According to ML-DFT-r2SCAN, RaCa3Ti4O12 in P4/mmm has an electron effective mass m* of 0.73 m_0. According to ML-DFT-r2SCAN, the (0 1 1) La$_3$Th$_4$ScCu$_4$S$_{16}$ surface in #1 has a VBM depth below vacuum of 5.34 eV. According to ML-r2SCAN+rVV10 with HSE06 band edges, Cu(111) deposited on Sn-terminated orthorhombic perovskite-structured CaSnO$_3$(010) has an n-type barrier height of 1.44 eV. According to ML-r2SCAN with HSE06 band edges, N on S's site in SrTl2GeS4 in P3221 (remark: further charges may be stable) has an acceptor ionization energy (0/-) of 0.45 eV.